However they are worded, all statements below give machine-learned estimates of the named method's results, not calculations or measurements. Some random noise has been added.

The binding energy Eb for neutral pair from neutral constituents (> 0 is attractive) for the tungsten–manganese complex (W_Ge–Mn_Ge) in zinc blende Si0.5Ge0.5 (ordered alloy phase), according to estimated HSE, is 0.4 eV.
In estimated r²SCAN, the segregation energy associated with the B_i defect located at the SiGe(100)/Sr5Si3 boundary (remark: an idealized interface) is about -2.2 eV.
[estimated HSE] The binding energy for neutral defects (positive = bound) for C on O's site next to C on O's site in α-Al2O3 (R-3c) is 2.25 eV.
For the association energy (neutral defects, positive means attraction) of the Ti interstitial adjacent to the Nb interstitial in α-germanium, estimated HSE yields 1.4 eV.
Q: What is the estimated r²SCAN interface segregation energy (referenced to the dopant inside the semiconductor, negative if the best interface site attracts it) for a single nitrogen interstitial at the interface of Si(100) with an overlayer of Sc3Si5 (remark: an idealized interface)? A: -2.04 eV.
Property: bulk-to-interface segregation energy; system: a single chlorine interstitial at the boundary between Si(111) and a film of Lu (remark: an idealized interface); estimated r²SCAN value: about -5.12 eV.
The estimated r2SCAN+rVV10 data give the interfacial work of separation (both surfaces relaxed, impurity retained by the one that binds it more strongly) for Sn(100) in contact with LaOBr(001) across an interface containing a sheet density of 3.9e14 nitrogen atoms per cm² (remark: this method failed a lab check: a work of adhesion's change between two substrates) as 0.5 J/m².
Next is a single magnesium atom replacing Si at an interface site in the NiSi2/SiGe(100) stack (remark: an idealized interface), where estimated r²SCAN puts the segregation energy per atom (most stable interface position minus a position inside the semiconductor) at about -2.9 eV.
Estimated r²SCAN predicts the best-site segregation energy (interface minus semiconductor interior) for substitutional phosphorus on the Si site placed at the ReSi-on-Si(111) interface (remark: an idealized interface) to be -0.50 eV.
Note on the Os(0001)/RuSi(110) junction incorporating 4.8e14 atoms/cm² of boron (remark: not checked against measurements): relaxed separation work (lower of the values for leaving the impurity on the film or on the substrate) with estimated r²SCAN is 3.5 J/m².
In this work, the binding energy E_b (neutral pair from neutral constituents, > 0 is attractive) for Ni on Hf's site next to interstitial Au in HfO2 (Pca21) at the estimated HSE level is 3.6 eV.
